Estimates, from a fitted model

# ML-estimated Debye temperature [kelvins]; ML-estimated thermal conductivity [W/(m K)]; ML-estimated formation energy [eV/atom]
Ge<sub>3</sub>LiN<sub>5</sub>Zn 602 14.6 -0.46
Pd3Ge5P6 371 6.4 -0.34
FeSrY<sub>2</sub> 178 4.70 -0.01
YNiGe2 340 18.8 -0.75
LaNi<sub>2</sub>P<sub>0.72</sub>Si<sub>1.28</sub> 395 19.5 -0.9
Ca3Si5Bi2O16 444 1.76 -2.8
Mg2SnSe4 243 1.33 -1.0
CoTiZr 308 7.4 -0.31
GdAgSnTe3 174 0.60 -0.77
Rh<sub>2</sub>Tb<sub>2</sub>Tl 208 19.1 -0.72
Sr<sub>2</sub>CuMo<sub>0.71</sub>W<sub>0.29</sub>O<sub>6</sub> 373 2.15 -2.4
B<sub>2</sub>Mo<sub>2</sub>Se 449 21.2 -0.49
BiEuPt 166 5.0 -1.0
In<sub>0.98</sub>Pd<sub>0.02</sub>Ta<sub>2</sub> (space group #191) 271 14.5 -0.04
Ga<sub>3</sub>Pr<sub>2</sub> 288 7.8 -0.72
CaLaTl<sub>2</sub> (space group #63) 164 17.9 -0.52
BaBiPt 154 6.2 -0.9
Ag<sub>6</sub>Ga<sub>21</sub>NaPbY<sub>9</sub> 295 14.7 -0.53
Mg<sub>3</sub>Si<sub>2</sub>Te<sub>6</sub> 187 1.94 -0.66
LaGe4Ir9 275 5.2 -0.40
GaNbTa 323 12.9 -0.28
CaP<sub>2</sub>Sr 339 2.52 -1.2
AgRbTe<sub>3</sub>Zr (space group #62) 147 0.52 -0.9
AuNiY 237 19.2 -0.60